Approximate values from a learned model (not first-principles results).

Mg4Te3Se [Pmn21], Se vacancy; ML-DD-RSH-CAM (remark: further charges may be stable); transition level above valence band (0/-1): 3.50 eV
I41/amd Sn(100) on Fd-3m ZnAl2S4(110); ML-r2SCAN+rVV10 with HSE06 band edges (remark: this method failed a lab check); electron barrier: 1.02 eV